Surrogate-model predictions for materials that may not exist (not simulated directly).

[ML-DFT (r2SCAN)] BaIr2P2 in No. 139, (103)-oriented surface: work function = 3.58 eV
[ML-DFT (r2SCAN)] CaScN in No. 12, (110)-oriented surface: work function = 2.88 eV
[ML-DFT (r2SCAN)] Ta7Ga in No. 139, (112)-oriented surface: work function = 3.97 eV
[ML-r²SCAN+rVV10] TaHfB in Cmcm, (150) surface: work function = 4.45 eV